Surrogate-model predictions for real and hypothetical materials:

Within ML-r2SCAN, ScNbPt2Sn2 (#31) is found to have a stiffness coefficient c11 of 225 GPa.
Within ML-r2SCAN, Y13MgP3S5 (C222) is found to have a stiffness coefficient c11 of 138 GPa.
Within ML-r2SCAN, K2PdH4 (#139) is found to have a stiffness coefficient c11 of 28 GPa.
Nb5Cd11Cu6Hg3 (#15) was studied in ML-r2SCAN, where its stiffness coefficient c11 equals 161 GPa.
Within ML-r2SCAN, Ca2Zn3GaSn4 (#115) is found to have a stiffness coefficient c11 of 69 GPa.
Within ML-r²SCAN+U, ZrNiRhSe4 (#15) is found to have a stiffness coefficient c11 of 116 GPa.
Pt2ZrCoCu2Al3 (#38) was studied in ML-r2SCAN, where its stiffness coefficient c11 equals 232 GPa.
Within ML-r2SCAN, BaFe4V8 (#156) is found to have a stiffness coefficient c11 of 151 GPa.
BaCo2GeO6 (#15) was studied in ML-r²SCAN+U, where its stiffness coefficient c11 equals 116 GPa.
Within ML-r²SCAN+rVV10 and r²SCAN, Ra2MgAsP (#36) is found to have a stiffness coefficient c11 of 75 GPa.
Within ML-r2SCAN, Sc4PtAl (#82) is found to have a stiffness coefficient c11 of 112 GPa.
ordered YSb0.25As0.75 (#65) was studied in ML-r2SCAN, where its stiffness coefficient c11 equals 157 GPa.
Within ML-r2SCAN, PdNpSn2Au4 (#166) is found to have a stiffness coefficient c11 of 138 GPa.
Within ML-r2SCAN, K2Ba3Ga4B10Ru6 (P3m1) is found to have a stiffness coefficient c11 of 203 GPa.
SrLa5Fe3Co6Sn9 (Pmma) was studied in ML-r2SCAN, where its stiffness coefficient c11 equals 132 GPa.
La16Te4Au4SeS7 (#216) was studied in ML-r2SCAN, where its stiffness coefficient c11 equals 105 GPa.
Within ML-r²SCAN+rVV10, α-gallium germanium telluride is found to have a stiffness coefficient c11 of 96 GPa.
Within ML-r2SCAN, LaRh2Ge (#63) is found to have a stiffness coefficient c11 of 183 GPa.
Within ML-r2SCAN, Mg4O4W3 (#38) is found to have a stiffness coefficient c11 of 370 GPa.
Within ML-r2SCAN, MnTa2Ir (#40) is found to have a stiffness coefficient c11 of 417 GPa.
Sr2CrN3 (#71) was studied in ML-r2SCAN, where its stiffness coefficient c11 equals 179 GPa.
Within ML-r²SCAN+rVV10, Sr4AsO (Cm) is found to have a stiffness coefficient c11 of 46 GPa.
Within ML-r2SCAN, ScAg8Zn4 (#139) is found to have a stiffness coefficient c11 of 146 GPa.
Within ML-r2SCAN, AlGaO4 (Cmmm) is found to have a stiffness coefficient c11 of 499 GPa.
VInPt11Rh4 (#65) was studied in ML-r2SCAN, where its stiffness coefficient c11 equals 356 GPa.
Within ML-r2SCAN, CAu6Al (#123) is found to have a stiffness coefficient c11 of 181 GPa.
Within ML-r2SCAN, ScNi5Ge2 (#71) is found to have a stiffness coefficient c11 of 235 GPa.
Within ML-r2SCAN, RhCo2W5 (#139) is found to have a stiffness coefficient c11 of 475 GPa.
Within ML-r2SCAN, HfCuNiF (#216) is found to have a stiffness coefficient c11 of 203 GPa.
Within ML-r2SCAN, Zn2CoRh2 (I41/amd) is found to have a stiffness coefficient c11 of 283 GPa.
Within ML-r2SCAN, La5Ga2P (#140) is found to have a stiffness coefficient c11 of 79 GPa.
Ca2TaTe4 (Immm) was studied in ML-r2SCAN, where its stiffness coefficient c11 equals 75 GPa.